ML estimates for real and hypothetical materials

Ca4Mg6Cd2Hg3Se15 [Cmc21] by ML-r2SCAN+rVV10 (remark: without LO-TO splitting) -> highest-frequency Γ mode without LO–TO splitting 323 1/cm